crystal & functional & remark & formation energy [eV/atom] \\
\hline
amorphous Ge42Te18S40 & ML-r2SCAN+rVV10 & a learned potential made the glass & -0.13 \\
amorphous Ga48Al28Ge9Se15 & ML-r2SCAN+rVV10 & a learned potential made the glass & -0.16 \\
amorphous Ni74Mg26 & ML-r²SCAN & a learned potential made the glass & -0.01 \\
amorphous B28Si72 at 3.186 g/cm³ & ML-r2SCAN+rVV10 & a learned potential made the glass & 0.34 \\
amorphous Co54Zr28Fe14B4 & ML-r²SCAN & a learned potential made the glass & -0.07 \\
amorphous Hf0.82Bi0.11Si0.07O0.323N1.081 & ML-r2SCAN+rVV10 & a learned potential made the glass & -1.99 \\
amorphous As64S26Se10 & ML-r2SCAN+rVV10 & a learned potential made the glass & 0.02 \\
amorphous C52Si34N14 at 2.118 g/cm³ & ML-r2SCAN+rVV10 & a learned potential made the glass & 0.24 \\
amorphous Zr47Ba40Hf13 oxide & ML-r2SCAN+rVV10 & a learned potential made the glass & -3.53 \\
amorphous Al45Si41Ca14 oxide & ML-r2SCAN+rVV10 & a learned potential made the glass & -3.14 \\
amorphous silicon aluminum oxynitride (Al/(Si+Al) = 0.2, N/(N+O) = 0.67) & ML-r2SCAN+rVV10 & a learned potential made the glass & -1.67 \\
amorphous 58.2TiO2·31.9ZrO2·9.9Ta2O5 & ML-r2SCAN+rVV10 & a learned potential made the glass & -3.35 \\
amorphous Ta15Ge16Te33Se36 & ML-r2SCAN+rVV10 & a learned potential made the glass & -0.27 \\
amorphous In78Sn16Al6 oxide & ML-r2SCAN+rVV10 & a learned potential made the glass & -1.86 \\
amorphous Cu21Ge16B63 & ML-r²SCAN & a learned potential made the glass & 0.25 \\
amorphous 56.5Al2O3·38.7SiO2·4.8B2O3 & ML-r2SCAN+rVV10 & a learned potential made the glass & -3.09 \\